Cu2Ag2GeIrF12 (space group No. 47) by ML-HSE -> estimated band gap 0.3 eV
ordered CdS0.25Se0.75 (space group No. 25) by ML-HSE06 with spin-orbit coupling -> estimated band gap 1.5 eV
ordered CaTe0.25Se0.75 (space group No. 187) by ML-G0W0 with spin-orbit coupling -> estimated band gap 2.9 eV
Ba4BBrF4 (space group No. 12) by ML-HSE -> estimated band gap 0.0 eV
InAg2LaO4 (space group No. 164) by ML-HSE -> estimated band gap 2.3 eV
C7H18Br2Cl4OPdSe (space group No. 2) by ML-HSE -> estimated band gap 3.3 eV
EuHoTaPbO6 (space group P-1) by an ML model of an optimally tuned hybrid with spin-orbit coupling (remark: 4f levels left out) -> estimated band gap 2.0 eV
LiTl2Rh3F12 (space group No. 166) by ML-HSE -> estimated band gap 3.2 eV
Ba5Ge2N6 (space group No. 19) by ML-HSE -> estimated band gap 2.5 eV
KRb6Si3Te2S9 (space group No. 1) by ML-HSE06+D3 -> estimated band gap 1.5 eV
Pd2Sn2O (space group No. 2) by ML-HSE -> estimated band gap 0.0 eV
NaY2Zr2In3Se4 (space group R3m) by ML-HSE -> estimated band gap 0.0 eV
Co2NiRu (space group No. 139) by ML-HSE -> estimated band gap 0.0 eV
Li5BO4 (space group No. 59) by ML-HSE -> estimated band gap 7.3 eV
Cu2Ru2O5 (space group No. 2) by ML-HSE -> estimated band gap 0.7 eV
LiKSnS3 (space group No. 2) by ML-HSE -> estimated band gap 3.2 eV
Y5PtSe4 (space group No. 139) by ML-HSE -> estimated band gap 0.0 eV
Y4SnSe2S (space group No. 74) by ML-HSE -> estimated band gap 0.0 eV
C10H16CdN2O4S4 (space group No. 2) by ML-HSE -> estimated band gap 4.4 eV
BaMgCdTe3 (space group No. 2) by an ML model of an optimally tuned hybrid with spin-orbit coupling -> estimated band gap 2.7 eV
Y3NbS8 (space group I-4) by ML-HSE -> estimated band gap 1.2 eV
K2Sr4AsBr4Cl3 (space group No. 115) by ML-HSE -> estimated band gap 2.4 eV
Ti2Ge4Te2SeN6 (space group No. 2) by ML-HSE -> estimated band gap 1.0 eV
Y4HfMgPbO11 (space group No. 12) by ML-HSE -> estimated band gap 3.7 eV
BaWO3 (space group P21) by ML-HSE -> estimated band gap 0.9 eV
Ca2Fe3F10 (space group No. 216) by ML-HSE -> estimated band gap 3.6 eV
MnRa(PO4)2 (space group No. 1) by ML-HSE -> estimated band gap 2.7 eV
NaSrTaSiO6 (space group No. 216) by ML-HSE -> estimated band gap 5.0 eV
ScTa8RhS16 (space group I4/m) by ML-HSE -> estimated band gap 0.0 eV
GeSn2O6 (space group P42/mnm) by ML-DD-r²SCANH with spin-orbit coupling -> estimated band gap 4.1 eV
BaSrY3FeO8 (space group No. 2) by ML-HSE -> estimated band gap 4.0 eV
LiYU2O4Cl8 (space group No. 12) by ML-HSE -> estimated band gap 3.4 eV